Crystal  Space group  Functional  N(E_F) [per eV per atom]
SrRuRh₂In₄  R3m, #160  ML-r2SCAN meta-GGA  0.413